Approximate values: calculated results with some random noise added.

For the Schottky barrier Φp for amorphous SiO2 covered by SrY (remark: a learned potential made the glass; doubtful), the approximate r2SCAN with HSE06 band edges value is about 6.5 eV.
In this work, the Schottky barrier Φp for Ru2Si(001) (Pnma)/CaSnO3(10-14) (R-3) (remark: this method failed a lab check: a barrier's change between two metals on one substrate) at the approximate r2SCAN+rVV10 with HSE06 band edges level is 4.4 eV.
The Schottky barrier Φp obtained with approximate r2SCAN with HSE06 band edges for Ni5Ga3 on c-BN(001) (remark: this method failed its lab check) is 2.26 eV.
Approximate r2SCAN with HSE06 band edges puts the Schottky barrier Φp for Nb3Ge on diamond(001) (remark: this method failed its lab check) at 1.5 eV.
Estimated Schottky barrier Φp for RhGe on Cd2SeTe(001) (remark: this method failed a lab check: a barrier's change between two contacts on one III–V crystal; this method failed a lab check: a barrier's change between two nitrides or other such compounds on Si or Ge) (approximate r2SCAN with HSE06 band edges): about 0.8 eV.
Result for amorphous HfO2 covered by crystalline Ta3NbC4, interfacial oxygen 4.5 nm⁻² (remark: a learned potential made the glass; doubtful), approximate r2SCAN with HSE06 band edges level, Schottky barrier Φp: 3.99 eV.
The approximate r2SCAN with HSE06 band edges number for the Schottky barrier Φp of HfH2 on Ge(111) (remark: this method failed its lab check) is about 0.47 eV.
Q: What is the approximate r2SCAN with HSE06 band edges Schottky barrier Φp for Cr3Si on Si(111), with interfacial Mg (remark: this method failed its lab check)? A: 1.04 eV.
System: IrSi on Si(110), with segregated Se (remark: this method failed its lab check); functional: approximate r2SCAN with HSE06 band edges; Schottky barrier Φp: about 0.11 eV.
